Q: What does ML-r2SCAN+rVV10 give for CuZn(110) on an Al2O3(11−20) (corundum type) substrate (remark: this method failed a lab check)?
A: The work of interfacial separation per unit area is 0.99 J/m^2.

Task: estimate the ML-r2SCAN+rVV10 result for Nb(110) on NbB(010) (CrB structure) (remark: this method failed a lab check).
Answer: work of interfacial separation per unit area 4.59 J/m^2